Estimated by a model fitted to DFT

We ran estimated HSE06 on the S_C-Co_i pair in diamond (C) (remark: shallow levels aren't counted) and found that its position of the +2/+1 level above the VBM is 1.52 eV.